{"compound": "Hf4Ta5W10", "space_group": "R3m, No. 160", "system": "(11-23) face", "method": "ML-r2SCAN meta-GGA", "surface formation energy [J/m²]": 3.2}
{"compound": "amorphous SiO2/HfO2 stack with an oxide layer whose cations are 50% lanthanum and 50% niobium at a combined areal density of 10.9×10¹⁴ cm⁻²", "method": "ML-r2SCAN meta-GGA", "remark": "a learned potential made the glass; this method failed a lab check; the HfO2 is largely crystalline", "threshold voltage shift ΔVth [V]": -0.37}
{"compound": "Fr4TiSe4", "space_group": "P-3, No. 147", "method": "ML-r2SCAN+rVV10, without spin-orbit coupling, averaged at 300 K, over all directions", "average effective mass of holes [m_e]": 5}
{"compound": "V3FeAg3Ir9", "space_group": "I4/mmm, No. 139", "method": "ML-r2SCAN meta-GGA", "ωp [eV]": 3.8}
{"compound": "CrSO4", "space_group": "Cc, No. 9", "method": "ML-HSE06 hybrid DFT", "high-frequency relative permittivity": 2.9}
{"compound": "In0.0625Ga0.9375As0.125P0.875/In0.875Ga0.125As0.125P0.875 heterostructure (substrate: GaAs(001))", "method": "ML-HSE06 + spin-orbit coupling", "remark": "this method failed a lab check", "valence band offset (In0.0625Ga0.9375As0.125P0.875 relative to In0.875Ga0.125As0.125P0.875) [eV]": 0.0}
{"compound": "K3RbLi6Fe2O8", "space_group": "C2/c, No. 15", "method": "ML-r2SCAN+U, with HSE06's ε∞", "static dielectric constant ε0": 11}
{"compound": "LiPdVS4", "space_group": "Cm, No. 8", "method": "ML-r2SCAN meta-GGA", "formation energy per atom [eV atom⁻¹]": -0.9}